Formula & Functional & Remark & Young's modulus [GPa] \\
\hline
B16Fe79Ta5 glass & ML-r2SCAN & a learned potential made the glass; the modulus is about 15% above a fully relaxed glass's & 166 \\
amorphous Ge10S32Se52Si6 & ML-r2SCAN+rVV10 & a learned potential made the glass & 11 \\